Properties predicted by machine learning for materials that may not exist (not calculations).

| crystal | symmetry | system | functional | remark | ΔH_f of the defect at E_F = E_VBM + E_g/2 in its most favorable growth limit [eV] |
|---|---|---|---|---|---|
| CuZnAl2GeSi2BN8 | Pc | Ir_Al | an ML model of the study of a defect (r²SCAN, against HSE06's band edges) | further charges may be stable | 4.29 |
| InB3As3P | Pmn21 | interstitial H | an ML model of the study of a defect (r²SCAN+rVV10, against HSE06's band edges) | further charges may be stable | 1.80 |